Cu6P2Se3Br10F18 (space group P1) | ML-r2SCAN+rVV10 | electron effective mass me* along the c direction 7.8 m_0
ordered Hf0.5Ti0.5BiF7 (space group #185) | ML-r²SCAN | electron effective mass me* along the c direction 18.0 m_0
Li2TlScBr6 (space group #148) | ML-r2SCAN+rVV10 | electron effective mass me* along the c direction 3.4 m_0
Zn2NCl (space group #164) | ML-r²SCAN | electron effective mass me* along the c direction 0.29 m_0
Zn2AsN3 (space group #36) | ML-r²SCAN | electron effective mass me* along the c direction 0.216 m_0
ordered Rb0.5Li0.5FeI4 (space group #12) | ML-r2SCAN+U+rVV10 | electron effective mass me* along the c direction 17.3 m_0
InNaTiS4 (space group #11) | ML-r2SCAN+rVV10 | electron effective mass me* along the c direction 3.3 m_0
H4BrCl3 (space group Cmm2) | ML-r2SCAN+rVV10 | electron effective mass me* along the c direction 0.61 m_0
Cs3AgCd2Br8 (space group #164) | ML-r2SCAN+rVV10 | electron effective mass me* along the c direction 0.45 m_0
BaSiS3 (space group #36) | ML-r²SCAN | electron effective mass me* along the c direction 0.87 m_0
Rb9SmTe6 (space group I4/m) | ML-r2SCAN+rVV10 | electron effective mass me* along the c direction 0.39 m_0
CaRuSbO6 (space group #149) | ML-r²SCAN | electron effective mass me* along the c direction 8.9 m_0
Ge2NOF (space group #58) | ML-r²SCAN | electron effective mass me* along the c direction 0.61 m_0
Lu3TaO7 (space group Pnma) | ML-r²SCAN | electron effective mass me* along the c direction 2.48 m_0
BaSrMgAs2 (space group C2/c) | ML-r2SCAN+rVV10 | electron effective mass me* along the c direction 0.63 m_0
Sr2TbInSe5 (space group Cmc21) | ML-r2SCAN+rVV10 | electron effective mass me* along the c direction 0.29 m_0